| crystal | symmetry | system | method | remark | result |
|---|---|---|---|---|---|
| Ni (nickel) | - | Rh as a dilute alloying solute | ML-r2SCAN meta-GGA | - | dissolution energy from the elemental solute 0.18 eV |
| amorphous Si45P34La17Ca4 oxide | - | - | ML-r2SCAN+rVV10 | a learned potential made the glass | mass density 3.12 g/cm3 |
| AgCuCa3 | #102 | - | ML-r2SCAN+rVV10 | - | plasma frequency 4.25 eV |
| VZrB4 | #55 | - | ML-r2SCAN meta-GGA | - | E_form -0.85 eV/atom |
| Y7Co7Si3Ge | I-4m2 | - | ML-r2SCAN meta-GGA | - | plasma frequency 1.63 eV |
| Aurivillius-phase W2Bi2O9 | #60 | sodium interstitial | an ML model of the study of a defect (r2SCAN, against HSE06's band edges) | further charges may be stable | E_form (mid-gap Fermi level, growth conditions favoring the defect) 0.41 eV |
| V2ZnK2O7 | #136 | - | ML-r2SCAN+rVV10 | without LO-TO splitting | highest optical phonon frequency at Γ 980 cm^-1 |
| In2MgCa3 | #65 | - | ML-r2SCAN meta-GGA | - | shear modulus μ 20.2 GPa |